crystal & space group & functional & remark & result \\
\hline
triclinic Zn$_{3}$Au$_{2}$ & P-1, #2 & ML-DFT (r2SCAN) & - & elastic modulus c$_{33}$ 160 GPa \\
tetragonal La$_{2}$CTe & P4/nmm, #129 & ML-DFT (r2SCAN) & - & V/N 27.9 Å³ per atom \\
LiPrW2O8 & Pccn & ML-DFT (r2SCAN) & 4f levels left out & predicted SOC-corrected minimum direct gap 4.05 eV \\
KSn2Se4 & Cm & ML-r2SCAN shifted to the HSE06 gap & - & predicted offset of the absorption onset above the band gap 0.287 eV \\
orthorhombic RhCu$_{2}$ & Cmcm, #63 & ML-r2SCAN+rVV10 & - & magnetic moment per atom 0.001 μB/atom \\
orthorhombic Ta$_{8}$MoGa$_{2}$Ge & Cccm, #66 & ML-DFT (r2SCAN) & - & ρλ along the most favorable axis 12.8 ×10⁻¹⁶ Ω m² \\
hexagonal WMo$_{3}$Se$_{2}$S$_{6}$ & P-6m2, #187 & ML-r2SCAN+rVV10 and r2SCAN & - & mean LO phonon frequency ω$_{LO}$ 40.2 meV \\
tetragonal Pt$_{2}$RhIn & P4/mbm, #127 & ML-DFT (r2SCAN) & - & C$_{abs}$/V of a small sphere in water (700–1350 nm) 4.25 μm²/μm³ \\
tetragonal Sr$_{2}$Ba$_{2}$EuC$_{3}$O$_{8}$ & P4/mmm, #123 & ML-DFT (r2SCAN) & - & band gap pressure coefficient -34 meV/GPa \\
tetragonal La$_{2}$Rh$_{3}$ZnFe$_{4}$ & P-4m2, #115 & ML-DFT (r2SCAN) & - & imaginary part of the interband dielectric function at 1 eV 40.2 \\
Sc4BMo2O13 & P-1 & ML-r2SCAN+U & - & energy separation to the next conduction band of the same spin 0.09 eV \\
hexagonal Hf$_{2}$N$_{2}$Se & P6$_{3}$/mmc, #194 & ML-DFT (r2SCAN) & - & magnetic moment per atom 0.000 μB/atom \\